ML-r2SCAN+rVV10 gives I41/amd ScPO4(110) on F-43m ZnS(110) an interface dipole barrier of -0.26 eV.

ML-DFT (r2SCAN) gives the Ca-Rh-In compound Ca3Rh2In3 [C2/m] an absorption cross section per particle volume (C_abs/V) for a small sphere immersed in water, 400 to 700 nm of 24.8 μm²/μm³.

ML-r2SCAN+rVV10 predicts that the lanthanum europium nitride LaEuN2 [Ccc2] has a current spin polarization of 98 %.

ML-DFT (r2SCAN) gives LiZrBO4 [I-4] an in-plane (ab) hole effective mass of 4.0 mₑ.

ML-r2SCAN shifted to the HSE06 gap gives the strontium cerium fluoride SrCeF6 [R-3m] an E_onset (direct absorption, α = 10/μm) of 5.27 eV.

ML-r2SCAN shifted to the HSE06 gap predicts that Ti2Si2Se3S4 [Ibca] has an optical birefringence at 589 nm of 0.56.

ML-r2SCAN+U predicts that CaLaPtWO6 [P1] has a V/N of 13.1 Å³/atom.

ML-DFT (r2SCAN) predicts that MgHfZn6 [Amm2] has an Im ε_inter at ħω = 0.75 eV of 48.7.